Surrogate-model predictions

film of ZrNi3(10-10) (P63/mmc) on Pd7Se4(100) (P21212) | ML-predicted r2SCAN+rVV10 | work of separation (WoS): 3.4 J/m²
film of Pt(111) (Fm-3m) on PbO(100) (Pbcm) | ML-predicted r2SCAN+rVV10 (remark: this method failed a lab check: work of separation) | work of separation (WoS): 1.1 J/m²
film of WB2(0001) (P63/mmc) on Pt(111) (Fm-3m) | ML-predicted r2SCAN+rVV10 | work of separation (WoS): 5.8 J/m²
film of Sc2C(0001) (P-3m1) on Mg2Ge(111) (Fm-3m) | ML-predicted r2SCAN+rVV10 (remark: this method failed a lab check: work of separation) | work of separation (WoS): 1.4 J/m²
film of LuMg(100) (Pm-3m) on Zr3O(10-11) (R-3c) | ML-predicted r2SCAN+rVV10 | work of separation (WoS): 2.6 J/m²
film of HoHg(100) (Pm-3m) on V2O5(001) (P21/m) | ML-predicted r2SCAN+rVV10 (remark: this method failed a lab check: work of separation) | work of separation (WoS): 4.4 J/m²
I4/mcm Ba3TiS5(001) on P213 ZrOS(100) | ML-predicted r2SCAN+rVV10 | work of separation (WoS): 1.6 J/m²
film of ScPt(110) (Pm-3m) on TiAl(001) (P4/mmm) | ML-predicted r2SCAN+rVV10 | work of separation (WoS): 3.7 J/m²